Machine-learning estimates, not calculations

cubic Mg<sub>2</sub>Sn(111) on top of trigonal Nd<sub>2</sub>O<sub>2</sub>Se(0001) / ML-estimated r2SCAN+rVV10 / separation work 0.93 J m⁻²